Estimates, from a fitted model

For each compound: ML-estimated stiffness coefficient C33 [GPa]; ML-estimated enthalpy of formation [eV/atom]
Ba4Sb3BrF22 | 76 -3.1
LuCo2NO2 | 267 -1.7
RbIn(SO4)2 (P-3m1) | 42.2 -1.8
GeBiAlTe4 | 54 -0.35
Nd3Cu2Si2 | 115 -0.61
Hf0.99Sc0.01 | 194 -0.06
RbHSe | 20.6 -0.8
Co0.98Te0.02O2H2 | 64 -1.1
KZnAsIrF12 | 41.8 -2.2
K3RbDy2S8 | 58 -1.5
Hf0.15Zr0.85 | 164 -0.07
CsC6 | 73 -0.04
CsTiNiBr7 | 30.6 -1.3
Zn0.81Mn0.19O | 198 -1.9
EuEr3P3O13 | 258 -3.4
ZnAs1.6P0.4 (P41212, no. 92) | 106 -0.26